Rough figures, taken from calculations and perturbed at random

zinc-blende InP, H_i-H_i complex / approximate HSE06 / binding energy of the neutral pair 2.01 eV
bixbyite In2O3, nearest-neighbor pair of N substituting for O and a Hf atom occupying an In site / approximate HSE06 / binding energy (positive if they attract) (Hf_In(+1) + N_O(0) → Hf_In–N_O(+1)) 0.16 eV
sapphire (Al2O3), nearest-neighbour configuration of Ca substituting for Al and one N atom in place of a host O atom / approximate HSE06 (remark: Ca_Al–N_O(+4) can rearrange into a lower defect; Ca_Al–N_O(+4) may not be converged; the host may rearrange around Ca_Al–N_O(+4)) / binding energy (attraction positive) for Ca_Al(+1) + N_O(+3) → Ca_Al–N_O(+4) 2.53 eV
4H-SiC, P on C's site next to a vacancy of Si / approximate HSE06 (remark: P_C–v_Si can rearrange into a lower defect; v_Si can rearrange into a lower defect) / binding energy (positive if they attract) (P_C(+1) + v_Si(-3) → P_C–v_Si(-2)) 3.96 eV
monoclinic Ga2O3, nearest-neighbor pair of the Ga vacancy and substitutional Hf on the Ga sublattice / approximate HSE06 (remark: the host may rearrange around Hf_Ga–v_Ga(+1); Hf_Ga–v_Ga can rearrange into a lower defect; v_Ga(+2) can rearrange into a lower defect; the host may rearrange around v_Ga(+2); v_Ga can rearrange into a lower defect) / binding energy evaluated at the host's own trapped hole's level -1.31 eV
crystalline InGaZnO4, with Ga and Zn ordered in rows, F-on-O substitution immediately neighbouring a single F atom replacing O / approximate HSE06 / binding energy (positive if they attract) (Fermi level at the conduction band's bottom) -0.12 eV
wurtzite AlN in P63mc, O_N substitutional defect next to substitutional Zr on the Al site / approximate HSE06 / pair binding energy (O_N(-1) + Zr_Al(-1) → O_N–Zr_Al(-2)) 1.45 eV
rhombohedral LaAlO3 in R-3c, substitutional fluorine on the oxygen sublattice next to nitrogen on the oxygen site / approximate HSE06 / binding energy of the 0 complex 0.76 eV
monoclinic HfO2, C_O-Nb_Hf pair / approximate HSE06 / pair binding energy (C_O(+2) + Nb_Hf(+1) → C_O–Nb_Hf(+3)) 0.33 eV
alpha-quartz SiO2 in P3221, Na atom at an interstitial site beside C on the Si site / approximate HSE06 (remark: C_Si–Na_i can rearrange into a lower defect) / fixed-charge binding energy (q = 0) 2.16 eV
2H-MoS2 in P63/mmc, N at a site normally held by S in the first coordination shell of the F_S substitutional defect / approximate HSE06 / charge-conserving binding energy for F_S(0) + N_S(-1) → F_S–N_S(-1) 0.37 eV
C-type Sc2O3, nearest-neighbor pair of substitutional Si on the Sc sublattice and a Si_Sc substitution / approximate HSE06 / binding energy (positive if they attract) (between neutral defects) 0.89 eV
hexagonal La2O3, F at a site normally held by O with O at an interstitial site as its nearest neighbour / approximate HSE06 (remark: F_O–O_i(-1) has rearranged away from the named sites) / binding energy (positive if they attract) (F_O(+1) + O_i(-2) → F_O–O_i(-1)) 0.72 eV
MgO in Fm-3m, complex of substitutional aluminum on the magnesium sublattice and a F_O substitution / approximate HSE06 / neutral binding energy 0.51 eV
zinc-blende GaAs in F-43m, Ga substituting for As immediately neighbouring Se substituting for As / approximate HSE06 / binding energy (positive if they attract) (between neutral defects) 0.98 eV
hexagonal GaN, single As atom replacing N paired with Sc on the Ga sublattice at nearest-neighbour distance / approximate HSE06 / binding energy in the neutral charge state 0.04 eV
diamond cubic Si in Fd-3m, V_Si-F_i pair / approximate HSE06 / pair binding energy (v_Si(0) + F_i(+1) → v_Si–F_i(+1)) 2.2 eV
cubic CdTe, one P atom in place of a host Te atom adjacent to an interstitial H atom / approximate HSE06 / stabilization energy of the pair in P_Te(-1) + H_i(+1) → P_Te–H_i(0) 1.5 eV
CuAu-I ordered InGaAs2, vacancy left by a missing As atom as a nearest neighbour of one Si atom in place of a host In atom, an ordered alloy / approximate HSE06 / binding energy (positive if they attract) (Si_In(+1) + v_As(+1) → Si_In–v_As(+2)) -0.73 eV
bulk 2H-WS2, C replacing a S atom next to O on the S site / approximate HSE06 (remark: C_S–O_S(0) has its parts in two layers) / complex binding energy with E_F at the valence band's top -0.07 eV
cubic BN, O_N substitutional defect paired with C occupying one B site at nearest-neighbour distance / approximate HSE06 / fixed-charge binding energy for C_B(-1) + O_N(0) → C_B–O_N(-1) 2.13 eV
C in Fd-3m, N occupying one C site with As at a site normally held by C as its nearest neighbour / approximate HSE06 / fixed-charge binding energy (q = 0) 1.78 eV
zinc-blende SiGe, C_Si-P_Si pair, an ordered alloy / approximate HSE06 (remark: C_Si–P_Si(+1) can rearrange into a lower defect; C_Si(0) can rearrange into a lower defect; P_Si(+1) can rearrange into a lower defect) / binding energy of the neutral pair 0.73 eV
hafnon, HfSiO4, P on Si's site next to a vacancy of Hf / approximate HSE06 (remark: P_Si–v_Hf can rearrange into a lower defect) / pair binding energy at total charge -1 1.23 eV